Learned estimates of DFT results for possibly hypothetical materials:

ML-r2SCAN+rVV10 with HSE06 band edges run on Fm-3m Pd(100) on Pmc21 AlGaN2(110) [wurtzite (10-10)], fit 2 (remark: this method failed a lab check) finished: φBn = 2.49 eV